Learned estimates of DFT results for materials that may not exist (not calculations):

Ho8PtCu8Si7 [Fmm2]
functional: ML-r2SCAN meta-GGA
remark: 4f levels left out
predicted band gap: 0.00 eV